compound; space group; functional; elastic constant (C66) [GPa]
antimony(III) oxide fluoride; Pnma; ML-DFT (r2SCAN); 21
Zn6Ga4SnPt4; C2/m; ML-DFT (r2SCAN); 40